Machine-learning estimates for materials that may not exist (not simulated directly).

Nb₆N in C2/m was studied in ML-r2SCAN meta-GGA, where its formation energy from the elements equals -0.40 eV/atom.
Fm-3m KF(100) on Fd-3m Ge(100), fit 3 was studied in ML-r2SCAN+rVV10 with HSE06 band edges, where its valence band offset of KF with respect to Ge equals -5.40 eV.
SmAgUO5 in Ama2 was studied in ML-r2SCAN meta-GGA, where its hole effective mass mh* equals 3.5 m_0.
Within ML-r2SCAN+rVV10 with HSE06 band edges, a H interstitial in Bi₆TeO₁₂ in R-3 (at the chemical potential limit most favorable to the defect) (remark: further charges may be stable) is found to have a formation energy ΔEf with the Fermi level at the center of the bandgap of 0.45 eV.
Ba3Sr2CaS6 in C2/m (temperature: 300) was studied in ML-r2SCAN+rVV10, where its Tr(κL)/3 of the isotopically pure material at 300 K (BTE, r2SCAN functional) equals 4.7 W/mK.
Within ML-r2SCAN+U, the (100) facet of TiVFeGeO₈ in P-1 (from the bulk band edges) is found to have an IP of 8.11 eV.
Within ML-r2SCAN+rVV10, Cu₂(SO₄)F in C2 is found to have a bulk modulus K of 73 GPa.
Within ML-r2SCAN meta-GGA, Gd₄Al₉Ge₃Pd₈ in I4/mmm is found to have a bare plasma frequency ωpl of 3.69 eV.
Within ML-HSE06 hybrid DFT, Li₂BeZnAg₂Cl₈ in P2₁ is found to have a high-frequency dielectric constant ε∞ of 2.86.
Within ML-r2SCAN meta-GGA, the (010) facet of Sr₂DyTmCu₂N₂O₁₂ in P2₁/c is found to have a surface energy σ of 0.85 J m-2.
Be2Al6O11 in P21 was studied in ML-r2SCAN meta-GGA, where its shear modulus G equals 153 GPa.
Within ML-r2SCAN meta-GGA, V₂Cr₂SiSb₂Se₁₁ in Cm is found to have a bare plasma frequency ωpl of 0.69 eV.
Within ML-r2SCAN meta-GGA, CsTaBr₆ (cesium hexabromotantalate(V)) in R-3 is found to have a total (electronic + ionic) dielectric constant of 8.7.
Within ML-r2SCAN meta-GGA, Al7InGa9Si2Ir6 in I4/mmm is found to have a formation energy from the elements of -0.48 eV/atom.
Within ML-r2SCAN meta-GGA, Sc₂AgC in P6₃/mmc is found to have a formation energy from the elements of -0.47 eV/atom.
Within ML-r2SCAN meta-GGA, CoTcS₃ in R3c is found to have a predicted bandgap of 0.11 eV.
Within ML-r2SCAN+U, LaBiFe₂O₆ in R3 is found to have a me* of 5.0 m_0.
H40SeS3O32 in P-421c was studied in ML-HSE06 hybrid DFT, where its predicted bandgap equals 6.74 eV.
Within ML-r2SCAN+rVV10, a film of HoHg (110) on molybdenum trioxide (100) (remark: this method failed a lab check) is found to have a work of separation (WoS) of 3.53 J m-2.
The (010) facet of Ca₂Zn(PO₄)₂ in P-1 was studied in ML-r2SCAN meta-GGA, where its IP equals 6.90 eV.
Within ML-r2SCAN+rVV10, KCa₁₉Ga₂Bi₁₆ in P-31m is found to have a predicted bandgap of 0.00 eV.
Within ML-r2SCAN+rVV10, amorphous Si–Te–Se (18 at.% Si, 45 at.% Te and 37 at.% Se) (remark: a learned potential made the glass) is found to have an energy of formation ΔEf of -0.11 eV/atom.
Within ML-r2SCAN+rVV10, MgGe₂B₁₂ in Imma is found to have a me* of 0.51 m_0.
Within ML-HSE06 with spin-orbit coupling where it matters, over all directions, Ca₈Si₃Bi₈O₂₅ in P6₃/m is found to have a me* of 0.81 m_0.
Ti2Pt3Ag in Pma2 was studied in ML-r2SCAN meta-GGA, where its predicted bandgap equals 0.00 eV.
Within ML-r2SCAN meta-GGA, amorphous Ca–Ti–Si (77 at.% Ca, 15 at.% Ti and 8 at.% Si) (remark: a learned potential made the glass) is found to have a density of 2.05 g cm⁻³.
the zinc telluride/Hg₀.₁₈₇₅Zn₀.₈₁₂₅Se₀.₈₇₅Te₀.₁₂₅ heterojunction grown on InP(110) was studied in ML-HSE06 with spin–orbit coupling (remark: this method failed a lab check), where its valence band offset of ZnTe with respect to Hg₀.₁₈₇₅Zn₀.₈₁₂₅Se₀.₈₇₅Te₀.₁₂₅ equals 0.70 eV.
Rb2SiBr4 in P21/m was studied in ML-r2SCAN meta-GGA, where its bulk modulus K equals 10.0 GPa.
amorphous Ni52B26N20Si2 at 3.090 g/cm³ was studied in ML-r2SCAN+rVV10 (remark: a learned potential made the glass), where its energy of formation ΔEf equals 0.05 eV/atom.
Within ML-r2SCAN meta-GGA, a neutral O vacancy defect in Ca₂Ta₅O₉ in P4/mmm (O-rich) is found to have a ΔEf of 5.85 eV.
Pd₄Cu₅Al in P4/mmm was studied in ML-r2SCAN meta-GGA, where its shear modulus G equals 56 GPa.
Within ML-HSE06 hybrid DFT, Sr2Ca2MgCdCl12 in I222 is found to have a predicted bandgap of 5.66 eV.